Properties predicted by machine learning for possibly hypothetical materials.

Crystal & Space group & Case & Functional & Remark & Result \\
\hline
cubic Sc3InN(111)/monoclinic PrCuS2(001) & - & - & ML-r²SCAN+rVV10 with HSE06 band edges & this method failed a lab check; 4f levels left out & n-type Schottky barrier 0.64 eV \\
Fe4CdO7 & C2/c & - & ML-DFT (r2SCAN) & - & direction-averaged phonon thermal conductivity of the isotopically pure crystal at 300 K from the Boltzmann transport equation with r2SCAN 4.6 W m⁻¹ K⁻¹ \\
Ta2Se on diamond(111) & - & - & ML-r²SCAN with HSE06 band edges & this method failed a lab check & n-type Schottky barrier 3.99 eV \\
WLa3O6Cl3 & P63/m & - & ML-PBE0 & - & predicted bandgap energy 5.38 eV \\
bilayer SnBi2Se4 & - & - & ML-r²SCAN+rVV10 & this method failed a lab check & separation work 0.297 J/m² \\
Cs3AgRuO4 & C2/c & - & ML-DFT (r2SCAN) & - & electron effective mass 17.7 mₑ \\
α-tantalum & - & dilute Ga impurity & ML-DFT (r2SCAN) & - & enthalpy of solution from the pure element -0.40 eV \\
Be4B6O12S & I-43m & - & ML-DFT (r2SCAN) & - & effective mass of a hole (m*h) 3.9 mₑ \\
amorphous 86.9SnO2·4.7In2O3·8.4MgO & - & - & ML-DFT (r2SCAN) & a learned potential made the glass & dielectric constant κ (static) 14.5 \\
Y4Ba5Ca & P-1 & - & ML-DFT (r2SCAN) & - & predicted bandgap energy 0.00 eV \\
Sc15C13 & Immm & (110) surface & ML-DFT (r2SCAN) & - & workfunction 3.56 eV \\
InTeBr & P21/c & - & ML-r²SCAN and r²SCAN+rVV10 & - & static dielectric constant 9.8 \\
Ti2N2O & P63/mmc & aluminum incorporated on the titanium sublattice & ML-hybrid DFT (HSE06) & further charges may be stable & trap level Et − Ev (0/-) 0.05 eV \\
P63/mmc CuAlO2(11-20) on P-3m1 AgScSe2(10-10) & - & - & ML-r²SCAN+rVV10 with HSE06 band edges & - & valence band offset of the film with respect to the substrate -1.12 eV \\
TiN(001)–ζ-Fe2N-structured Mo2C(101) interface & - & - & ML-r²SCAN+rVV10 & this method failed a lab check & work of interfacial separation per unit area 3.00 J/m² \\
a-ZrO2 with a crystalline TaN overlayer, with 7 O/nm² at the interface & - & - & ML-DFT (r2SCAN) & a learned potential made the glass; this method failed a lab check & eWF 5.11 eV \\
Ca2Mo3O8 & Cm & - & ML-r²SCAN+U+rVV10 & - & bulk modulus K 136 GPa \\
CdFe2Se4 & I-42m & - & ML-hybrid DFT (HSE06) & - & predicted bandgap energy 1.90 eV \\
Si15O8N14 & Cc & - & ML-DFT (r2SCAN) & - & static dielectric constant 6.45 \\
ErLi3I6 & C2 & - & ML-r²SCAN and r²SCAN+rVV10 & - & static dielectric constant 10.1 \\
C12H8CdCl2N2 & C2/c & - & ML-hybrid DFT (HSE06) & - & predicted bandgap energy 3.51 eV \\
PtMg & Cmcm & (110) surface & ML-DFT (r2SCAN) & - & surface energy 1.31 J/m² \\
trigonal Ta2N(10-10) on cubic SrSe(100) & - & - & ML-r²SCAN+rVV10 & this method failed a lab check & interface separation energy 1.33 J/m² \\
BiSe2 & P1 & - & ML-r²SCAN+rVV10 & - & effective mass of a hole (m*h) 0.60 mₑ \\
amorphous Ge38Si6S56 & - & - & ML-r²SCAN+D3 & a learned potential made the glass & predicted bandgap without tail states 2.02 eV \\
Ni3As & I4/mcm & - & ML-DFT (r2SCAN) & - & plasma frequency ωp 3.36 eV \\
ZnCuGe & Pm & - & ML-DFT (r2SCAN) & - & shear modulus 35.7 GPa \\
hexagonal WSe2(0001) on cubic Fe(110) & - & - & ML-r²SCAN+rVV10 & this method failed a lab check & interface separation energy 1.21 J/m² \\
PtLa3N & Pnma & - & ML-r²SCAN+rVV10 & - & shear modulus 25.9 GPa \\
PtTe2 contact to ML PbI2 & - & - & ML-r²SCAN+rVV10 & - & work of separation without relaxation 0.19 J/m² \\
a-HfO2 with a crystalline TiWN2 overlayer, with 4.5 O/nm² at the interface & - & - & ML-DFT (r2SCAN) & a learned potential made the glass; this method failed a lab check & eWF 4.89 eV \\
MnPt5 & P312 & - & ML-DFT (r2SCAN) & - & shear modulus 71 GPa \\